Machine-learning estimates, not calculations

| Crystal | Functional | Work of separation (WoS) [J/m^2] |
|---|---|---|
| ZrW2(111)/Al(111) interface | ML-predicted r2SCAN+rVV10 | 4.45 |